Estimated by a model fitted to DFT

Pa-3 PtP2(100) on R-3 CaSnO3(01-12) by surrogate r2SCAN+rVV10 => interfacial work of separation 1.75 J m-2
LaZn (110)/pentatitanium trisilicide (10-10) by surrogate r2SCAN+rVV10 => interfacial work of separation 2.85 J m-2
ditungsten boride (001)/zinc indium telluride (100) by surrogate r2SCAN+rVV10 (remark: this method failed a lab check: work of separation) => interfacial work of separation 2.14 J m-2
Cu3Al (001)/aluminum diboride (10-11) by surrogate r2SCAN+rVV10 => interfacial work of separation 2.6 J m-2
ZrW2 (110)/LaMg2 (110) by surrogate r2SCAN+rVV10 => interfacial work of separation 3.29 J m-2
PrPt2 (111)/titanium disilicide (001) [Fddd] by surrogate r2SCAN+rVV10 => interfacial work of separation 3.23 J m-2
ruthenium (0001)/MgCu2 (111) by surrogate r2SCAN+rVV10 => interfacial work of separation 4.14 J m-2
titanium nitride (100)/Zr3Al3C5 (0001) by surrogate r2SCAN+rVV10 => interfacial work of separation 1.83 J m-2
Ta4N5 (001)/terbium nitride (100) by surrogate r2SCAN+rVV10 (remark: this method failed a lab check: work of separation) => interfacial work of separation 3.15 J m-2
dititanium carbide (100)/NaRhO2 (10-14) by surrogate r2SCAN+rVV10 (remark: this method failed a lab check: work of separation) => interfacial work of separation 4.13 J m-2
P4/mbm V3B2(110) on P63/mcm Sc5Si3(10-10) by surrogate r2SCAN+rVV10 => interfacial work of separation 4.69 J m-2
Ta2Se (001)/cadmium diphosphide (100) by surrogate r2SCAN+rVV10 (remark: this method failed a lab check: work of separation) => interfacial work of separation 0.41 J m-2
I41/amd MoB(001) on Fm-3m HfN(100) by surrogate r2SCAN+rVV10 => interfacial work of separation 3.95 J m-2
platinum (111)/bismuth oxide (010) interface by surrogate r2SCAN+rVV10 (remark: this method failed a lab check: a work of adhesion's change between two substrates) => interfacial work of separation 0.97 J m-2
PdCu3 (110)/LaZn (100) by surrogate r2SCAN+rVV10 => interfacial work of separation 3.44 J m-2
Pm-3m TmAu(110) on I4/mcm Ni2B(110) by surrogate r2SCAN+rVV10 => interfacial work of separation 3.6 J m-2